According to ML-r2SCAN, In2Ge2O7 (C2/m) (temperature: 300) has a κ_L (avg., isotopically pure, 300 K, r2SCAN-BTE) of 6.3 W/m·K.